# Values estimated by a neural network for possibly hypothetical materials (not simulated directly)

Pt2Si on top of BeTe(110) was studied in ML-r2SCAN with HSE06 band edges (remark: this method failed a lab check), where its ΦBn equals 1.8 eV.
A (100)-oriented surface of NiZnO3 [Pnma] (from the bulk band edges) was studied in ML-DFT-HSE06, where its ionization energy equals 7.7 eV.
Within ML-r2SCAN+rVV10, amorphous B47In31Sr22 oxide (remark: a learned potential made the glass) is found to have a gravimetric density of 4.4 g/cc.
Within ML-DFT-r2SCAN, the crystalline Lu3Y–amorphous HfSiO4 interface (remark: a learned potential made the glass; this method failed a lab check) is found to have a metal gate effective work function of 3.6 eV.
GaZnAg2Cu [Imm2] was studied in ML-DFT-r2SCAN, where its estimated band-gap energy equals 0.0 eV.
Bi8Ga5Al5Se2 [P-6m2] was studied in ML-DFT-r2SCAN, where its estimated band-gap energy equals 0.0 eV.
An isolated Rh solute atom in Sn (elemental tin) [Fd-3m] was studied in ML-DFT-r2SCAN, where its ΔH_sol (elemental solute reference) equals 0.6 eV.
Within ML-DFT-r2SCAN, Tl solute in Cu at 400 K is found to have a free energy of solute segregation to grain boundaries of -0.8 eV.